Approximate values: calculated results with some random noise added.

The predicted (0/2-) thermodynamic transition level above the valence band edge for the vacancy-Ge pair (Va_Ga–Ge_Ga) in monoclinic gallium oxide, using approximate PBE0, is 1.76 eV.
For N incorporated on Ge or Si sites at the boundary between the Si0.75Ge0.25 layer and the underlying Si(001) (1.69·10¹⁴ at./cm²) (remark: another sort of site lies lower; the alloy is an ordered stand-in; a nearly equal site gives another shift), approximate hybrid DFT (HSE06) gives the dopant energy difference (Si0.75Ge0.25 interior minus Si interior) as -0.19 eV.
The predicted E_f^vac for migration of the In_Ni–Va_Ni pair in fcc nickel (Fm-3m, cubic), using approximate DFT (r2SCAN), is 1.72 eV.
The approximate DFT (r2SCAN) data give the segregation energy normalised per defect for the O-substituted Mo Σ3(110) twist grain boundary (loose site) as about -1.0 eV.
Using approximate HSE06 + SOC, we find that the conduction-band offset (second layer minus the first layer) for the interface of InGaAs (In content 43.75%) with AlAsSb (Sb content 50%), strained to InP (110) is 1.09 eV.
